This document contains no calculations or measurements, only machine-learned estimates of what each named method would give. Some random noise has been added.

Going by ML-predicted hybrid DFT (HSE06), the incremental interstitial binding energy for an interstitial W atom trapped by the MgV cluster in diamond cubic Si (Fd-3m) (remark: all defects neutral) should be about 2.66 eV.
Next is Pt2Ge on Si(001) with Ta at an interstitial site at the interface (remark: an idealized interface), where ML-predicted DFT (r2SCAN) puts the dopant segregation energy at about -2.96 eV.
Here the binding energy (positive if they attract) (between neutral defects) for a defect pair of a Zn interstitial defect and a Sc interstitial defect (Znᵢ–Scᵢ) in 4H-SiC (P6₃mc) is given by ML-predicted hybrid DFT (HSE06) as 1.0 eV.
Based on ML-predicted DFT (r2SCAN), the interface segregation energy for the H_i defect sitting between the ScSi film and the Si(111) surface (remark: an idealized interface) is estimated at -1.20 eV.
In this work, the E_bind for neutral defects (positive means attraction) for Au(i)-Au(i) in cuprite (Cu2O) at the ML-predicted hybrid DFT (HSE06) level is about 1.8 eV.
Density functional theory with ML-predicted DFT (r2SCAN) puts the relaxed work of separation for the interface between K(110) and Ti-terminated Ti2AlN(0001) containing 2.6e14 Cr atoms per square centimetre (remark: not checked against measurements) at 0.8 J/m².
Based on ML-predicted DFT (r2SCAN), the dopant segregation energy (positive if the dopant prefers the semiconductor interior to every interface site) for one P atom in place of a host Ge atom in the interfacial region of Ni2Ge/Ge(001) (remark: an idealized interface) is estimated at -1.3 eV.
The solute segregation energy (energy with the dopant at its preferred interface site less that with it in the semiconductor) for the Ta interstitial at the Ir/Si(001) interface (remark: an idealized interface), according to ML-predicted DFT (r2SCAN), is -2.0 eV.
The entry for an indium substitutional on zinc next to an antimony substitutional on tellurium in zinc telluride records the ML-predicted hybrid DFT (HSE06) pairing energy (neutral pair from neutral constituents, positive = bound) as 1.9 eV.
For Co at an interstitial site placed at the HfGe (FeB type)-on-Si(111) interface (remark: an idealized interface), ML-predicted DFT (r2SCAN) gives the segregation energy per dopant atom as -2.72 eV.
For the neutral complex binding energy for a single Fe atom replacing W paired with an empty W lattice site at nearest-neighbour distance in WS2 monolayer, the ML-predicted hybrid DFT (HSE06) value is about 0.7 eV.
For reference, the ML-predicted hybrid DFT (HSE06) binding energy (neutral defects, energy cost of separating the pair) for a defect pair of H replacing O and an Au interstitial in rutile TiO2 is 2.0 eV.
The film-substrate work of separation (including relaxation, with the impurity remaining on the surface where it is more stable) that ML-predicted DFT (r2SCAN) assigns to Ti(0001) deposited over B at a dose of 6.0e14 cm^-2 on TiB(210) (remark: not checked against measurements) is about 4.9 J/m².
Evaluating the segregation energy (negative when the best interface site is more stable than a site inside the semiconductor) for one Nb atom in an interstitial position at the Ni3Ge/SiGe(001) interface (remark: an idealized interface) with ML-predicted DFT (r2SCAN) gives -2.4 eV.
Here the work of separation after relaxation for YF3(010) coated with TiN(001), with 1.4e15 atoms/cm² of H at the boundary (remark: not checked against measurements) is given by ML-predicted DFT (r2SCAN) as 0.20 J/m².
In the case of a complex of substitutional Cl on the P site and substitutional Cd on the In site in InP, the binding energy (positive if they attract) (between neutral defects) from ML-predicted hybrid DFT (HSE06) is 1.95 eV.
We consider a pair of adjacent defects in WSe2 monolayer comprising N substituting for Se and Br at a site normally held by Se, for which the ML-predicted hybrid DFT (HSE06) binding energy (separated minus paired, all defects neutral) is 2.43 eV.
The ML-predicted DFT (r2SCAN) value of the interfacial work of separation (both surfaces relaxed, impurity retained by the one that binds it more strongly) for an overlayer of Ag(001) on ZnO(10-10) with 2.0e14 Mn atoms per square centimetre at the buried interface (remark: not checked against measurements) is 1.25 J/m².
